Q: What does ML-DFT-HSE06 give for K2Si4O9 in No. 8?
A: The estimated bandgap energy is 6.36 eV.

Q: What does ML-DFT-HSE06 give for Cd4B6O13 in No. 217?
A: The estimated bandgap energy is 4.18 eV.

Q: What does ML-DFT-HSE06 give for the cesium lithium telluride CsLiTe3 in No. 15?
A: The estimated bandgap energy is 1.17 eV.

Task: estimate the ML-DFT-HSE06 result for KBi3O4F2 in No. 38.
Answer: estimated bandgap energy 3.47 eV

Task: estimate the ML-DFT-HSE06 result for Eu4Ni11Ge4As2Se3 in No. 10.
Answer: estimated bandgap energy 0.00 eV

Q: What does ML-HSEsol give for Al2MgGeO6 in No. 14?
A: The estimated bandgap energy is 5.76 eV.

Q: What does ML-DFT-HSE06 give for V4Cu4Sb3AsO24 in No. 1?
A: The estimated bandgap energy is 3.31 eV.

Q: What does ML-DFT-HSE06 give for BaSi4O9 in No. 40?
A: The estimated bandgap energy is 6.63 eV.